{"formula": "β-(In0.25Ga0.75)2O3/β-(Al0.75In0.25)2O3 heterojunction, coherently strained to (010)-oriented β-Al1.25Ga0.75O3", "xc": "an ML model of a dielectric-dependent hybrid + SOC", "remark": "this method failed a lab check", "conduction band discontinuity ΔEc (positive if higher in β-Al1.5In0.5O3) [eV]": 1.39}
{"formula": "NaNbO3/PbZr0.25Ti0.75O3 heterojunction, coherently strained to (001)-oriented Ba0.5Pb0.5TiO3", "xc": "an ML model of a dielectric-dependent hybrid + SOC", "remark": "this method failed a lab check", "conduction band discontinuity ΔEc (positive if higher in PbZr0.25Ti0.75O3) [eV]": 0.19}
{"formula": "β-Al0.25In0.5Ga1.25O3/β-Al0.75In0.25ScO3 heterojunction, coherently strained to (010)-oriented β-Al0.75Ga1.25O3", "xc": "an ML model of a dielectric-dependent hybrid + SOC", "remark": "this method failed a lab check", "conduction band discontinuity ΔEc (positive if higher in β-Al0.75In0.25ScO3) [eV]": 1.89}
{"formula": "BaHf0.5Ge0.5O3/AgTa0.5Nb0.5O3 on CaZrO3(001)", "xc": "an ML model of a dielectric-dependent hybrid + SOC", "remark": "this method failed a lab check", "conduction band discontinuity ΔEc (positive if higher in AgTa0.5Nb0.5O3) [eV]": -2.80}
{"formula": "CaHfO3/PbSn0.75Ti0.25O3 on KSbO3(001)", "xc": "an ML model of a dielectric-dependent hybrid + SOC", "remark": "this method failed a lab check", "conduction band discontinuity ΔEc (positive if higher in PbSn0.75Ti0.25O3) [eV]": -2.21}
{"formula": "Ba0.5Sr0.5Sn0.5Ti0.5O3/K0.5Ag0.5NbO3 heterojunction, coherently strained to (001)-oriented BaTiO3", "xc": "an ML model of a dielectric-dependent hybrid + SOC", "remark": "this method failed a lab check", "conduction band discontinuity ΔEc (positive if higher in K0.5Ag0.5NbO3) [eV]": -1.81}
{"formula": "β-Al0.5In0.25Ga1.25O3/β-Al0.75Sc0.25GaO3 heterojunction, coherently strained to (001)-oriented β-AlGaO3", "xc": "an ML model of a dielectric-dependent hybrid + SOC", "remark": "this method failed a lab check", "conduction band discontinuity ΔEc (positive if higher in β-Al0.75Sc0.25GaO3) [eV]": 0.78}
{"formula": "β-Ga2O3/β-Al1.25In0.5Ga0.25O3 heterojunction, coherently strained to (−201)-oriented β-Al0.5Ga1.5O3", "xc": "an ML model of a dielectric-dependent hybrid + SOC", "remark": "this method failed a lab check", "conduction band discontinuity ΔEc (positive if higher in β-Al1.25In0.5Ga0.25O3) [eV]": 0.58}
{"formula": "SrZr0.25Sn0.75O3/La0.5Bi0.5ScO3 heterojunction, coherently strained to (001)-oriented PbGeO3", "xc": "an ML model of a dielectric-dependent hybrid + SOC", "remark": "this method failed a lab check", "conduction band discontinuity ΔEc (positive if higher in La0.5Bi0.5ScO3) [eV]": -0.44}
{"formula": "Ba0.5Pb0.5Hf0.25Sn0.75O3/PbSn0.75Ti0.25O3 on Sr0.5Pb0.5Sn0.75Ti0.25O3(001)", "xc": "an ML model of a dielectric-dependent hybrid + SOC", "remark": "this method failed a lab check", "conduction band discontinuity ΔEc (positive if higher in PbSn0.75Ti0.25O3) [eV]": -0.38}
{"formula": "NaSbO3/La0.5Bi0.5InO3 on SrTiO3(001)", "xc": "an ML model of a dielectric-dependent hybrid + SOC", "remark": "this method failed a lab check", "conduction band discontinuity ΔEc (positive if higher in La0.5Bi0.5InO3) [eV]": 2.25}
{"formula": "SrGeO3/NaNbO3 heterojunction, coherently strained to (001)-oriented BiInO3", "xc": "an ML model of a dielectric-dependent hybrid + SOC", "remark": "this method failed a lab check", "conduction band discontinuity ΔEc (positive if higher in NaNbO3) [eV]": 0.83}